Estimates, from a fitted model

Columns: ML-estimated electron affinity χ [electron-volts]; ML-estimated band gap [eV]; ML-estimated bulk modulus [GPa]
SrCu2SnSe4: 3.86, 1.59, 42.8
LiAs3: 4.24, 1.14, 30.0
MnH7I3P2N3: 3.12, 2.59, 14.3
Zr2SeO7: 3.98, 4.22, 145
Cs0.9114K0.0186S2: 1.91, 2.54, 12.1